Surrogate-model predictions

zincblende InP, K-Na pair (K_In–Na_i) / estimated HSE06 (remark: shallow levels aren't counted) / (+/0) thermodynamic transition level above the valence band edge: 0.19 eV
alpha-Al2O3, Fe-O pair (Fe_Al–O_i) / ML-HSE06 / E_bind (positive means attraction) for neutral defects: 0.47 eV
monoclinic HfO2, Be-Ti pair (Be_Hf–Ti_Hf) / estimated HSE06 (remark: shallow levels aren't counted) / (+/0) thermodynamic transition level above the valence band edge: 0.66 eV
zinc-blende ZnSe (F-43m), In on Zn's site next to Re on Zn's site / ML-predicted HSE06 (remark: shallow levels aren't counted) / (+/0) thermodynamic transition level below the conduction band edge: 0.41 eV
diamond-cubic Ge (Fd-3m, no. 227), Si-K pair (Si_Ge–K_i) / surrogate HSE06 / E_bind (positive means attraction) for Si_Ge^{×} + K_i^{•} ⇌ (Si_Ge–K_i)^{•}: 0.03 eV
wurtzite AlN (P63mc), Fe on Al's site next to Zr on Al's site / ML-HSE06 (remark: shallow levels aren't counted) / (−/2−) thermodynamic transition level above the valence band edge: 5.51 eV
β-Ga2O3, Se-vacancy pair (Se_O–V_O) / ML-predicted HSE06 / E_bind (positive means attraction) for Se_O^{••••} + V_O^{••} ⇌ (Se_O–V_O)^{••••••}: -1.7 eV
monoclinic ZrO2, N-W pair (N_O–W_Zr) / ML-estimated HSE06 / E_bind (positive means attraction) for N_O^{•••••} + W_Zr^{••} ⇌ (N_O–W_Zr)^{•••••••}: -1.51 eV
4H-SiC, Ru-C pair (Ru_C–C_i) / ML-HSE06 / E_bind (positive means attraction) for Fermi energy at the conduction band edge: 1.96 eV
CuAu-I ordered InGaAs2 (P-4m2), Na on Ga's site next to Sn on In's site, an ordered alloy / ML-predicted HSE06 / E_bind (positive means attraction) for Na_Ga′′ + Sn_In^{•} ⇌ (Na_Ga–Sn_In)′: 0.57 eV
alpha-quartz SiO2 (P3221, no. 154), Cd-Zr pair (Cd_Si–Zr_Si) / ML-HSE06 / E_bind (positive means attraction) for Cd_Si′′ + Zr_Si^{×} ⇌ (Cd_Si–Zr_Si)′′: -0.03 eV
diamond cubic Si, P-Li pair (P_Si–Li_i) / surrogate HSE06 / E_bind (positive means attraction) for Fermi energy at the conduction band edge: -0.01 eV